Estimated by a model fitted to DFT

| formula | functional | remark | ideal work of separation [J/m^2] |
|---|---|---|---|
| I4/mmm TiH2(101) on P-3m1 MgI2(0001) | ML-r2SCAN+rVV10 | this method failed a lab check: work of separation | 0.2 |
| Pnnm RuSb2(101) on Pnma BaCl2(100) | ML-r2SCAN+rVV10 | - | 0.5 |
| film of cubic La(111) on tetragonal BiOF(001) | ML-r2SCAN+rVV10 | this method failed a lab check: work of separation | 2.25 |
| Li(110) on top of YF3(010) | ML-r2SCAN+rVV10 | this method failed a lab check: a work of adhesion's change between two substrates | 0.72 |
| film of tetragonal Nb5Te4(100) on CsCl-type NdCd(110) | ML-r2SCAN+rVV10 | - | 1.09 |
| film of cubic Ir(110) on orthorhombic Sb2S3(101) | ML-r2SCAN+rVV10 | this method failed a lab check: work of separation | 2.81 |
| film of perovskite NdScO3(100) on hexagonal LiO(10-12) | ML-r2SCAN+rVV10 | - | 1.69 |
| film of hexagonal ZrNi3(0001) on bcc W(111) | ML-r2SCAN+rVV10 | - | 4.35 |
| film of cubic GeTe(100) on trigonal BiPO4(10-10) | ML-r2SCAN+rVV10 | - | 0.37 |
| P63/mmc Sm(0001) on Ibam Ti6Ge5(011) | ML-r2SCAN+rVV10 | - | 2.63 |
| film of rhombohedral LaAlO3(10-14) on orthorhombic Rh2O3(001) | ML-r2SCAN+rVV10 | - | 2.26 |
| film of cubic HfC(100) on rhombohedral MgCN2(01-12) | ML-r2SCAN+rVV10 | this method failed a lab check: work of separation | 1.21 |